# room-temperature ML-estimated formation energy for SmCe2ClO4
value = '-3.60 eV atom⁻¹'

At ambient conditions the ML-estimated a-axis lattice constant of MnCoDy3Se7 (P63) is 10.25 Å.

Short answer: ML-estimated volume per atom of YHgCl5 (C2/c) is 28.4 Å³/atom.

Typical ML-estimated band-gap energy of Sn0.97Sb0.03O2: 3.94 electron volts